Surrogate-model predictions

Within ML-estimated r²SCAN+rVV10, Nb3B4(001) with a MoSi2(101) overlayer is found to have an interface separation energy of 4.1 J/m2.
Within ML-estimated r²SCAN+rVV10, PdGe(011) with a ZrN(100) overlayer is found to have an interface separation energy of 1.8 J/m2.
Within ML-estimated r²SCAN+rVV10, Sr2Si(001) with a Ba2ZrO4(001) overlayer is found to have an interface separation energy of 0.8 J/m2.
Within ML-estimated r²SCAN+rVV10, NaInS2(10-14) with a NbRu(110) overlayer (remark: this method failed a lab check: work of separation) is found to have an interface separation energy of 2.1 J/m2.
Within ML-estimated r²SCAN+rVV10, NaCl(110) with an InSb(110) overlayer is found to have an interface separation energy of 0.2 J/m2.
Within ML-estimated r²SCAN+rVV10, Pm-3m PrB6(111) on P63/mmc Ti2AlC(0001) is found to have an interface separation energy of 3.9 J/m2.
P6/mmm TiB2(10-12) on I41/amd MoB(001) was studied in ML-estimated r²SCAN+rVV10, where its interface separation energy equals 5.2 J/m2.
Within ML-estimated r²SCAN+rVV10, P63/mcm Ti5Si3(10-11) on P63/mmc PdTe(0001) is found to have an interface separation energy of 3.7 J/m2.
Within ML-estimated r²SCAN+rVV10, Ag(111) with a Mo2B(101) overlayer is found to have an interface separation energy of 2.7 J/m2.
Within ML-estimated r²SCAN+rVV10, Ta(100) with a HfH2(112) overlayer is found to have an interface separation energy of 3.7 J/m2.
TeO3(01-12) with a c-BN(100) overlayer was studied in ML-estimated r²SCAN+rVV10, where its interface separation energy equals 4.4 J/m2.
Pnma CaSnO3(010) on F-43m AlP(110) was studied in ML-estimated r²SCAN+rVV10, where its interface separation energy equals 2 J/m2.